Y2MnVMoO7 (P21/c, #14) / ML-r2SCAN+U / log moment slope with log volume: 0.2
Y3MnMo2(PO4)6 (P1, #1) / ML-r2SCAN+U / log moment slope with log volume: 0.1
NaPr2OsO6 (C2/c, #15) / ML-r2SCAN (remark: 4f moments left out) / log moment slope with log volume: 0.1
Eu5Hg3 (I4/mcm, #140) / ML-r2SCAN / log moment slope with log volume: 0.0